PtSn on BeTe(001) / ML-r2SCAN with HSE06 band edges (remark: this method failed a lab check) / Ec − EF at the interface 1.85 eV
RhBi/Ge (100) / ML-r2SCAN with HSE06 band edges (remark: this method failed a lab check) / Ec − EF at the interface 0.65 eV